Estimated by a model fitted to DFT

compound & functional & remark & W_sep [J m-2] \\
\hline
chromium aluminum carbide (0001) with a chromium tetraboride (001) overlayer & ML-estimated r²SCAN+rVV10 & - & 5.39 \\
Pbcn W2C(010) on Fm-3m PtSn2(111) & ML-estimated r²SCAN+rVV10 & - & 2.62 \\
NdMg₂(111) with a vanadium monoboride (001) overlayer & ML-estimated r²SCAN+rVV10 & - & 3.12 \\
V₃B₂(100) with a V₃B₄(001) overlayer & ML-estimated r²SCAN+rVV10 & - & 6.25 \\
Fd-3m ZrMo2(111) on P4/mcc NbTe4(111) & ML-estimated r²SCAN+rVV10 & - & 3.2 \\
NdZn(110) with a pentatitanium trisilicide (101̄0) overlayer & ML-estimated r²SCAN+rVV10 & - & 2.96 \\
ZrW₂(100) with a lead(100) overlayer & ML-estimated r²SCAN+rVV10 & - & 2.77 \\
Fm-3m ScSb(100) on Pm-3m TmIn3(100) & ML-estimated r²SCAN+rVV10 & - & 1.26 \\
bismuth trifluoride (010) with a LiGa(100) overlayer & ML-estimated r²SCAN+rVV10 & this method failed a lab check: work of separation & 0.99 \\
aluminum arsenide (110) with a rhodium(110) overlayer & ML-estimated r²SCAN+rVV10 & this method failed a lab check: work of separation & 3.17 \\
lithium oxide (111) with a thallium bismuth sulfide (0001) overlayer & ML-estimated r²SCAN+rVV10 & - & 0.2 \\
fcc cobalt(100) with a niobium-tin(100) overlayer & ML-estimated r²SCAN+rVV10 & - & 3.55 \\
lead(001)/V-ended aluminium diboride-structured vanadium diboride (0001) interface & ML-estimated r²SCAN+rVV10 & this method has passed no lab check, and failed one on pairs that react & 2.7 \\
Pnma CaSnO3(001) on I-42d ZnSnP2(100) & ML-estimated r²SCAN+rVV10 & - & 0.96 \\
tantalum disulfide (0001) with a titanium carbide (100) overlayer & ML-estimated r²SCAN+rVV10 & - & 0.76 \\
LaPd₃(100) with a zirconium trialuminide (001) overlayer & ML-estimated r²SCAN+rVV10 & - & 5.02 \\
RbHoSe₂(112̄0) with a Pt₃Te₄(0001) overlayer & ML-estimated r²SCAN+rVV10 & this method failed a lab check: work of separation & 0.46 \\
Sc₃InN(110) with a tungsten disilicide (001) overlayer & ML-estimated r²SCAN+rVV10 & - & 2.8 \\
Pd₂B(010) with a PtCoO₂(011̄2) overlayer & ML-estimated r²SCAN+rVV10 & - & 1.71 \\
Fm-3m Th(100) on Pbcm PbO(100) & ML-estimated r²SCAN+rVV10 & this method failed a lab check: work of separation & 0.91 \\
CaCd₂As₂(0001) with a cubic zinc sulfide (111)B overlayer & ML-estimated r²SCAN+rVV10 & - & 0.74 \\
ErMg(100) with a TiGa₃(112) overlayer & ML-estimated r²SCAN+rVV10 & - & 2.75 \\
SmSF(001) with a LaCu₂(101̄1) overlayer & ML-estimated r²SCAN+rVV10 & this method failed a lab check: work of separation & 1.54 \\
nickel(001)/MnP-structured nickel monosilicide (111) interface & ML-estimated r²SCAN+rVV10 & this method has passed no lab check, and failed one on pairs that react & 4.38 \\
chromium aluminum carbide (101̄0) with a SrGa₄(103) overlayer & ML-estimated r²SCAN+rVV10 & - & 1.66 \\
Im-3m W(100) on P-6m2 GaSe(0001) & ML-estimated r²SCAN+rVV10 & this method failed a lab check: work of separation & 1.49 \\
rhenium(0001)/molybdenum disilicide-structured molybdenum disilicide (101) interface & ML-estimated r²SCAN+rVV10 & this method has passed no lab check, and failed one on pairs that react & 4.57 \\
ZrMo₂(110) with a magnesium(0001) overlayer & ML-estimated r²SCAN+rVV10 & - & 2.47 \\
barium(110)/monazite-structured lanthanum phosphate (001) interface & ML-estimated r²SCAN+rVV10 & this method failed a lab check: a work of adhesion's change between two substrates & 0.84 \\
magnesium iodide (011̄1) with a discandium carbide (011̄1) overlayer & ML-estimated r²SCAN+rVV10 & this method failed a lab check: work of separation & 0.74 \\
scandium digermanide (021) with a Ta₂Se₃(101̄) overlayer & ML-estimated r²SCAN+rVV10 & - & 0.59 \\
magnesium(0001) with a Zr₃Al₃C₅(0001) overlayer & ML-estimated r²SCAN+rVV10 & - & 1.65 \\